Estimated by a model fitted to DFT

## zinc-blende GaP in F-43m, 1NN complex of interstitial Cr with Si at a site normally held by Ga
ML-HSE06 results
remark: shallow levels aren't counted
+1/0 charge-state transition energy above the VBM: 1.86 eV

## monoclinic ZrO2, nearest-neighbor pair of interstitial O and substitutional Ca on the Zr sublattice
ML-HSE06 results
remark: shallow levels aren't counted
+1/0 thermodynamic level (from VBM): 0.84 eV

## zinc-blende InP, Al on In's site next to C on In's site
ML-estimated HSE06 results
remark: shallow levels aren't counted
ε(+1/-1) above the valence band maximum: 1.29 eV

## rutile TiO2, nearest-neighbor pair of an extra, interstitial nitrogen atom and a Li_i interstitial
estimated HSE06 results
remark: shallow levels aren't counted
ε(+4/+3) − E_V: 0.79 eV

## β-Si3N4, Ti on Si's site next to Ti on Si's site
ML-predicted HSE06 results
binding energy (positive if they attract) (Ti_Si(-1) + Ti_Si(0) → Ti_Si–Ti_Si(-1)): 0.35 eV

## Hf0.5Zr0.5O2 in hafnia's polar orthorhombic form, with Hf and Zr in alternate (001) planes, 1NN complex of the W_Hf substitutional defect with one Li atom in an interstitial position
ML-HSE06 results
binding energy (positive if they attract) (between neutral defects): 0.96 eV

## 4H-SiC in P63mc, Be substituting for Si next to an extra, interstitial Cu atom
ML-predicted HSE06 results
defect-pair binding energy for Be_Si(-1) + Cu_i(+1) → Be_Si–Cu_i(0): 1.7 eV

## monoclinic HfO2, V_O-N_i complex
ML-HSE06 results
fixed-charge binding energy (q = +1): 2.39 eV

## wurtzite AlN in P63mc, C_N-I_N complex
ML-predicted HSE06 results
binding energy at E_F = the conduction band's bottom: 0.42 eV

## cubic Y2O3 in Ia-3, nearest-neighbor pair of P on the Y site and C replacing an Y atom
estimated HSE06 results
remark: shallow levels aren't counted
-3/-5 level relative to the VBM: 5.33 eV

## α-Al2O3, complex of one Nb atom in place of a host Al atom and substitutional Ti on the Al site at nearest-neighbour separation
ML-estimated HSE06 results
remark: shallow levels aren't counted
-2/-3 level relative to the VBM: 8 eV

## C, O on the C site paired with a C vacancy carrying total charge 0, diamond-cubic
surrogate r2SCAN results
hopping barrier for long-range diffusion: 6.14 eV

## diamond cubic Si in Fd-3m, Al on Si's site next to Au on Si's site
ML-estimated HSE06 results
remark: shallow levels aren't counted
thermodynamic 0/-1 level above the valence band: 0.61 eV

## germanium, C on Ge's site next to Sb on Ge's site
ML-estimated HSE06 results
binding energy (positive if they attract) (between neutral defects): 0.06 eV

## hexagonal GaN, substitutional C on the Ga site next to one F atom in place of a host N atom
estimated HSE06 results
binding energy (positive if they attract) (between neutral defects): 2.12 eV

## bulk 2H-WSe2, complex of hafnium in place of one tungsten atom and tin at a tungsten site
estimated HSE06 results
reaction energy gain for Hf_W(-1) + Sn_W(-1) → Hf_W–Sn_W(-2): -0.05 eV